Estimates from a network trained on simulations (not first-principles results).

Within ML-DFT-r2SCAN, BaHf(AsO4)2 (C2/m, #12) is found to have an electron effective mass m* of 0.66 mₑ.
Within ML-DFT-r2SCAN, Li2CuSb (Cmcm, #63) is found to have a formation energy per atom of -0.45 eV atom⁻¹.
rock-salt NaH(100) covered by monoclinic ZrS3(001), lattice match 2 was studied in ML-r²SCAN+rVV10 (remark: this method failed a lab check), where its separation work equals 0.23 J m⁻².
Within ML-r²SCAN+rVV10, CsPb2I5 (I4/mcm, #140) is found to have a m_h* of 1.51 mₑ.
Within ML-DFT-r2SCAN, the (100) surface of SrCa7Se8 (Fm-3m) is found to have a γ_surf of 0.44 J m⁻².
Within ML-DFT-r2SCAN, Ca3CdGa3 (C2/m, #12) is found to have a rigidity modulus of 26.9 GPa.
NiAu4O (I4/mmm, #139) was studied in ML-DFT-r2SCAN, where its rigidity modulus equals 22.5 GPa.
the Sb(01-12)/1L-HfS2 contact was studied in ML-r²SCAN+rVV10, where its unrelaxed work of separation W_sep equals 0.34 J m⁻².
Within ML-r²SCAN+rVV10, Y6RhZn5 (Cmmm, #65) is found to have a bulk modulus B of 74 GPa.
The point defect V_Cl⁰ in C15H12Cl2N2O2 (P-1, #2) (chlorine chemical potential at its upper limit) was studied in ML-DFT-r2SCAN, where its E_form equals 2.44 eV.
amorphous Al34Ta34La24Si8 oxide was studied in ML-DFT-r2SCAN (remark: a learned potential made the glass), where its formation energy equals -3.24 eV atom⁻¹.
Within ML-DFT-r2SCAN, Na2BeF4 (I-43d, #220) (remark: without LO-TO splitting) is found to have a highest-frequency Γ mode without LO–TO splitting of 839 cm^-1.
Within ML-DFT-r2SCAN, Ge/Ti site exchange in CaTiGeO5 (P-1, #2) (charge: 0) is found to have a total energy change on exchanging the positions of two nearby atoms of 0.55 eV.
Within ML-r²SCAN+rVV10 with HSE06 band edges, the point defect Mo_V in Cu3VTe4 (P-43m, #215) (remark: further charges may be stable) is found to have a (+/0) defect level above the top of the valence band of 0.73 eV.
Within ML-r²SCAN+rVV10, cubic ScN(100) covered by tetragonal AlGaAs2(100) [zincblende (110)] (remark: this method failed a lab check) is found to have a separation work of 0.76 J m⁻².
Within ML-DFT-r2SCAN, GdPd2Sn2 (P4/nmm, #129) is found to have a predicted energy band gap of 0.00 eV.
Within ML-DFT-r2SCAN, amorphous Si74Fe26 oxynitride with 16% N (remark: a learned potential made the glass) is found to have a low-frequency dielectric constant of 5.95.
EuGd2Se4 (I-42d, #122) was studied in ML-PBEsol+U (remark: without LO-TO splitting), where its highest-frequency Γ mode without LO–TO splitting equals 182 cm^-1.
Al0.59Ca0.28Si0.13O1.425 glass was studied in ML-DFT-r2SCAN (remark: a learned potential made the glass), where its low-frequency dielectric constant equals 8.8.
The point defect O_i in Ba2PO3N (Pnma, #62) was studied in ML-r²SCAN with HSE06 band edges (remark: further charges may be stable), where its (+/0) defect level above the top of the valence band equals 0.90 eV.
Within ML-r²SCAN with HSE06's shift, Al0.53W0.37Ta0.1O2.155 glass (remark: a learned potential made the glass; this method failed a lab check) is found to have a predicted Tauc optical gap of 4.32 eV.
Y2In on AlGaN2(10-10) was studied in ML-DFT-r2SCAN, where its γ_int equals -0.77 J m⁻².
amorphous Si94Al6 at 2.137 g/cm³ was studied in ML-r²SCAN+rVV10 (remark: a learned potential made the glass), where its formation energy equals 0.26 eV atom⁻¹.
Ba10Np5Mn3V2O30 (I4, #79) was studied in ML-DFT-HSE06, where its high-frequency relative permittivity equals 4.49.
RbAgZrSe3 (P21/m, #11) was studied in ML-r²SCAN+rVV10, where its predicted energy band gap equals 0.74 eV.
The (211) surface of HgCd3S4 (P-43m) was studied in ML-r²SCAN+rVV10, where its γ_surf equals 0.64 J m⁻².
Within ML-DFT-r2SCAN, SrNi2Ir3 (P6/mmm, #191) is found to have a ħω_p of 4.48 eV.
Within an ML model of a learned potential, La0.78Ta0.22O1.72 glass is found to have a density ρ of 6.09 g/cc.
Within ML-DFT-r2SCAN, MnS2 (Pna21) is found to have an orientation-averaged linear expansion coefficient α(300 K) of 10.9 10⁻⁶/K.
a ZnxCd1−xTe (x = 0.3125)/In0.6875Al0.3125As0.5625Sb0.4375 heterostructure, (001) orientation, at the in-plane lattice constant of GaSb was studied in ML-HSE06 + SOC (remark: this method failed a lab check), where its valence band offset (Zn0.3125Cd0.6875Te relative to In0.6875Al0.3125As0.5625Sb0.4375) equals -0.17 eV.
Within ML-DFT-r2SCAN, SrMoMnP2 (I-4m2) is found to have a bulk resistivity at room temperature of 70 μΩ cm.
Within ML-r²SCAN+rVV10, Pm-3m PrCd(100) on P21/c ZrO2(11-1) (remark: this method failed a lab check) is found to have a separation work of 1.59 J m⁻².